Within ML-hybrid DFT (HSE06), the (110) face of CuBiO3 (C2/m) (from the bulk band edges) is found to have a valence band maximum below the vacuum level of 6.17 eV. Within ML-hybrid DFT (HSE06), the (001) surface of Ba3Cu3Sc3InO12 (I222) (from the bulk band edges) is found to have a valence band maximum below the vacuum level of 5.47 eV.